Properties predicted by machine learning for real and hypothetical materials.

| Compound | Space group | System | Theory | Remark | Result |
|---|---|---|---|---|---|
| P63/mmc Ti2AlC(0001) on P21/c TaON(100) | - | - | ML-r2SCAN+rVV10 | - | interfacial dipole energy -0.28 eV |
| La14Ti5Cu7As4Au28 | Amm2, orthorhombic | - | ML-r2SCAN+rVV10 | - | C33 145 GPa |
| In2Al3Sb5 | I-4m2, tetragonal | - | ML-r2SCAN+rVV10 | - | ΔE to next CB 0.06 eV |
| Mg4GeSiO8 | F-43m | - | ML-r²SCAN | - | highest infrared intensity among the vibrational modes 3633 km/mol |
| KP2 | Pnnm | - | ML-r²SCAN | - | E_coh 2.94 eV per atom |
| CuZn2InSe4 | P2, monoclinic | at 300 kelvin | ML-r²SCAN | - | 90% thermal conductivity accumulation frequency 67.9 cm⁻¹ |
| Cd2TiO4 | I4/mmm, tetragonal | - | ML-revTPSS | - | net magnetization 0.000 μB per atom |
| FeSmO3 | I4/mmm, tetragonal | oxygen self-interstitial (O_{i}) | ML-HSE06 | further charges may be stable; 4f levels left out | (-/0) charge transition level below the CBM 2.02 eV |
| ZnInGaTe2Se2 | C2, monoclinic | - | ML-r2SCAN+rVV10 | - | mh* (DOS) 0.90 m_0 |
| Ir2Rh3 | Cmc21, orthorhombic | - | ML-r²SCAN | - | N(EF) 1.20 per eV per atom |
| Y3FeAlTe7 | P63, hexagonal | - | ML-r2SCAN and HSE06 | - | maximum shear piezoelectric charge constant 19.0 pC/N |
| Hf2Co19AsP7 | Cmmm | - | ML-r2SCAN+rVV10 | - | max. atomic moment 1.22 Bohr magnetons |
| MoCoZn2 | P4/mmm, tetragonal | - | ML-r²SCAN | - | bare Drude plasma energy 4.60 eV |
| Ca2Mg4Nb3RhO15 | C2/m | - | ML-GW (G0W0 from r2SCAN) | - | predicted smallest same-k valence-to-conduction gap with SOC 3.44 eV |
| IrGe(011)/cubic LaAlO3(110) | - | - | ML-r2SCAN+rVV10 with HSE06 band edges | this method failed a lab check | hole injection barrier 3.63 eV |
| high-barium disilicate | - | - | ML-r2SCAN shifted to the HSE06 gap | - | optical anisotropy Δn (589 nm) 0.0202 |